Surrogate-model predictions

Task: estimate the surrogate r2SCAN+rVV10 result for trigonal Ti6O(10-10) on a tetragonal FePt(001) substrate.
Answer: work of separation (WoS) 5.08 J/m2

Task: estimate the surrogate r2SCAN+rVV10 result for orthorhombic NiSi(011) on a tetragonal NbAs(101) substrate.
Answer: work of separation (WoS) 2.53 J/m2

Task: estimate the surrogate r2SCAN+rVV10 result for cubic ScPt3(110) on a FeSi-type PdGa(110) substrate.
Answer: work of separation (WoS) 4.1 J/m2

Task: estimate the surrogate r2SCAN+rVV10 result for Pnma Ni2Si(001) on P4/mbm Hf3Ge2(110).
Answer: work of separation (WoS) 4.69 J/m2

Q: What does surrogate r2SCAN+rVV10 give for cubic CuCl(110) on an orthorhombic BaCO3(001) substrate?
A: The work of separation (WoS) is 0.25 J/m2.

Q: What does surrogate r2SCAN+rVV10 give for body-centered cubic Ta(110) on an orthorhombic Cs2Se3(110) substrate (remark: this method failed a lab check: work of separation)?
A: The work of separation (WoS) is 1.31 J/m2.

Q: What does surrogate r2SCAN+rVV10 give for cubic YMg(100) on a cubic GaP(110) substrate (remark: this method failed a lab check: work of separation)?
A: The work of separation (WoS) is 2.43 J/m2.

Q: What does surrogate r2SCAN+rVV10 give for hexagonal CuS(0001) on a cubic GaP(110) substrate (remark: this method failed a lab check: work of separation)?
A: The work of separation (WoS) is 0.74 J/m2.

Task: estimate the surrogate r2SCAN+rVV10 result for cubic HfN(100) on a cubic NaF(100) substrate (remark: this method failed a lab check: work of separation).
Answer: work of separation (WoS) 1.53 J/m2

Q: What does surrogate r2SCAN+rVV10 give for cubic SrPd2(111) on a face-centered cubic Rh(100) substrate?
A: The work of separation (WoS) is 2.73 J/m2.

Task: estimate the surrogate r2SCAN+rVV10 result for wurtzite-stannite Cu2CdSiS4(010) on a rhombohedral YI3(0001) substrate.
Answer: work of separation (WoS) 0.23 J/m2

Task: estimate the surrogate r2SCAN+rVV10 result for hexagonal Ti2InN(0001) on a cubic BaF2(111) substrate (remark: this method failed a lab check: work of separation).
Answer: work of separation (WoS) 0.89 J/m2

Task: estimate the surrogate r2SCAN+rVV10 result for cubic TmAu(110) on a cubic FeRh(110) substrate.
Answer: work of separation (WoS) 3.11 J/m2

Q: What does surrogate r2SCAN+rVV10 give for Ni(111) on C(0001) (graphite structure) (remark: this method failed its lab check)?
A: The interfacial cleavage energy is 0.42 J/m2.

Q: What does surrogate r2SCAN+rVV10 give for cubic YB6(111) on a cubic InP(110) substrate (remark: this method failed a lab check: work of separation)?
A: The work of separation (WoS) is 0.94 J/m2.

Q: What does surrogate r2SCAN+rVV10 give for cubic TiN(100) on a tetragonal FeF2(001) substrate (remark: this method failed a lab check: work of separation)?
A: The work of separation (WoS) is 1.49 J/m2.

Q: What does surrogate r2SCAN+rVV10 give for cubic SrHg(111) on a hexagonal MoP(0001) substrate?
A: The work of separation (WoS) is 2.45 J/m2.

Q: What does surrogate r2SCAN+rVV10 give for orthorhombic SrSn(010) on a monoclinic YTaO4(001) substrate (remark: this method failed a lab check: work of separation)?
A: The work of separation (WoS) is 0.91 J/m2.

Task: estimate the surrogate r2SCAN+rVV10 result for L12 ScRh3(100) on a rhombohedral NaN3(01-12) substrate (remark: this method failed a lab check: work of separation).
Answer: work of separation (WoS) 0.91 J/m2

Q: What does surrogate r2SCAN+rVV10 give for P213 PtAl(111) on Fm-3m Al(110)?
A: The work of separation (WoS) is 3.42 J/m2.

Q: What does surrogate r2SCAN+rVV10 give for B2 LiTl(110) on an orthorhombic CuTe(001) substrate?
A: The work of separation (WoS) is 0.7 J/m2.

Task: estimate the surrogate r2SCAN+rVV10 result for R-3 CaPdF6(01-12) on I4/m CsAgO(110).
Answer: work of separation (WoS) 0.9 J/m2

Q: What does surrogate r2SCAN+rVV10 give for tetragonal TiAl(110) on an orthorhombic CaSnO3(100) substrate (remark: this method failed a lab check: work of separation)?
A: The work of separation (WoS) is 3.07 J/m2.

Q: What does surrogate r2SCAN+rVV10 give for cubic Laves phase NdMg2(111) on a cubic K2PdCl6(111) substrate (remark: this method failed a lab check: work of separation)?
A: The work of separation (WoS) is 2.53 J/m2.